an ML model of a dielectric-dependent hybrid with spin–orbit coupling gives the KTaO3/KxAg1−xNbO3 (x = 0.5) interface grown on SrTiO3(001) (remark: this method failed a lab check) a VBO (KTaO3 − K0.5Ag0.5NbO3) of -0.72 eV.

ML-HSE06 gives Rb3SbF6 (110) (No. 14) (from the bulk band edges) an E_vac − E_VBM of 5.86 eV.